Task: estimate the ML-r2SCAN+rVV10 result for the (10-10) surface of PbO (#154).
Answer: surface energy 0.4 J/m2